Surrogate-model predictions

[surrogate r2SCAN+rVV10] P42/mnm IrO2(100) on R-3m Y2C(10-14): separation work = 4.3 J/m2
[surrogate r2SCAN+rVV10] titanium(0001) on top of rock salt-structured niobium nitride (110) (remark: this method has passed no lab check, and failed one on pairs that react): ideal work of separation (W_sep) = 4.6 J/m2
[surrogate r2SCAN+rVV10] pyrochlore bismuth iridate (100) covered by orthorhombic hafnium monosilicide (210): separation work = 3 J/m2
[surrogate r2SCAN+rVV10] Pm-3m Ni3Ge(111) on Im-3m Na(111): separation work = 1.4 J/m2
[surrogate r2SCAN+rVV10] nickel(001) on top of rock salt-structured potassium bromide (001) (remark: this method failed a lab check: a work of adhesion's change between two substrates): ideal work of separation (W_sep) = 0.5 J/m2
[surrogate r2SCAN+rVV10] cubic YPt3(110) covered by tetragonal Pd4Se(100): separation work = 3.5 J/m2
[surrogate r2SCAN+rVV10] cobalt(0001) on top of silica(100) (rutile type) (remark: this method failed a lab check: a work of adhesion's change between two substrates): ideal work of separation (W_sep) = 0.6 J/m2
[surrogate r2SCAN+rVV10] trigonal beryllium fluoride (10-10) covered by tetragonal pentatantalum trisilicide (110) (remark: this method failed a lab check: work of separation): separation work = 1.3 J/m2